formula & space group & case & theory & remark & result \\
\hline
Hf3PbMg2 & P-62m & (10-10) surface & ML-r2SCAN & - & work function 3.81 eV \\
a-(SiO2)0.98(Y2O3)0.02 & - & - & ML-r²SCAN+rVV10 & a learned potential made the glass & formation energy -3.00 eV/atom \\
monoclinic LaY3TeSe2O4 & No. 7 & - & ML-r2SCAN & - & static dielectric constant 21.9 \\
rhombohedral ThHSeI & No. 160 & at 300 K & ML-r²SCAN+rVV10 & - & isotopically pure lattice thermal conductivity 7.6 W/(m K) \\
Ti & P63/mmc & dilute Hf solute & ML-r2SCAN & - & heat of solution from its element 0.19 eV \\
a-Ti45B31H24 (at.%, ρ = 2.208 g/cm³) & - & - & ML-r²SCAN+rVV10 & a learned potential made the glass & Young's modulus 190 GPa \\
tetragonal NiZn3O4 & No. 115 & - & ML-HSE06 & - & estimated band gap 2.14 eV \\
monoclinic La3RhGe3 & No. 12 & - & ML-HSE06 & - & estimated band gap 0.00 eV \\
monoclinic CsAlTe2 & No. 15 & (11-2) slab & ML-r2SCAN & - & ionization potential 4.72 eV \\
monoclinic Cd3SeS2 & No. 9 & S-on-Cd antisite, in the growth that favours it most & ML-r²SCAN with HSE06 band edges & further charges may be stable & formation energy with Fermi level in mid gap 2.32 eV \\
orthorhombic NaBiCl4 & No. 18 & - & ML-r²SCAN+rVV10 & - & electron effective mass 1.58 m_e \\
Co alloyed with I (T = 800 K) & - & - & ML-r2SCAN & - & free energy of segregation to grain boundaries -1.25 eV \\